# Estimates from a network trained on simulations for possibly hypothetical materials

PbCdCa (P6̄2m, no. 189) by ML-DFT-r2SCAN => intraband plasma frequency 1.9 eV
ZrAu₂Pt₂O₅ (Pm, no. 6) by ML-DFT-r2SCAN => intraband plasma frequency 2.1 eV
Ce3PdGe3 (C2/m) by ML-DFT-r2SCAN => intraband plasma frequency 1.2 eV
Ga₈Ag₅Ge₃Au₆ (P2/c, no. 13) by ML-DFT-r2SCAN => intraband plasma frequency 4.7 eV